Estimates, from a fitted model

Columns: ML-estimated band gap [electron-volts]; ML-estimated formation energy [eV per atom]
KLi7S4 | 4.13, -1.50
Cs6Na2Ge3PtO12 | 2.76, -1.83
SrTi0.92Zr0.08O3 | 3.23, -3.48
BeZn2CdS4 | 3.52, -0.99
GaS4F2 | 2.63, -1.04
CsLiO | 3.42, -1.59
In0.75Al0.25Sb | 0.63, -0.18
CS | 4.59, 0.37
Cu3NbS3.89Se0.11 | 2.56, -0.71
Os0.95Co0.05Sb2 [Pnnm] | 0.26, -0.08
SrSe3 | 1.55, -1.15
Na6P4S16Sn3 | 2.51, -0.76
La8V2N3ClO12 | 2.46, -3.13
Ge0.13Sn0.87S | 1.25, -0.48
BeSiAs2 | 1.70, -0.29
K3Hf7Ga3S20 | 2.46, -1.58
Al0.6Sb1.4Se0.3 | 0.88, -0.31
AgZn2InSe4 | 1.42, -0.64
TbGdO3 | 5.38, -3.82
C4H6AsN2BrF6 | 4.13, -0.77
P0.3Te0.7 | 1.01, 0.08
Ba2Sc2AgBiTe7 | 0.70, -1.21
EuBeMoO4 | 1.28, -2.78
La0.2FeBi0.8O3 | 2.12, -1.77
Na0.06Li0.94FeO2 | 2.08, -1.95
BaCdSb0.2As1.8O7 | 3.79, -1.94
MoIn3SeS2N7 | 1.92, -0.04
Ba3Gd3RbP4S18 | 3.30, -1.53
CdMnOS | 2.18, -1.26
In0.469Ir0.201S2 | 1.84, -0.45
Cd4GeS5.94O0.06Co0.005 [Cc] | 2.52, -0.69
CaMg2Al0.3Ga0.7N3 | 3.20, -0.99